Output of a DFT surrogate for real and hypothetical materials (not calculations).

ML-r2SCAN run on Mg2TiIn4 in Pm-3n finished: bulk modulus K = 57 GPa
ML-r2SCAN run on rhombohedral AlAg₃Ca₄ in R3̄m, #166 finished: ωp = 4.8 eV
ML-r2SCAN with HSE06 band edges run on monoclinic Pb₂SO₄F₂ in C2/c, #15, O-site N (remark: further charges may be stable) finished: charge-state transition level (1+/0) referenced to the VBM = 0.7 eV
ML-r2SCAN and r2SCAN+rVV10 run on orthorhombic Na₃KP₄ in Pbca, #61 finished: electronic contribution to the dielectric constant = 6.1